Estimates from a network trained on simulations for real and hypothetical materials (not first-principles results)

According to ML-r²SCAN, BaGaF$_6$ (R-3m) has a reflectance (650 nm) of 5 %.
According to ML-r²SCAN, LaTaV$_3$Cu (R-3m) has a universal anisotropy index of 0.8.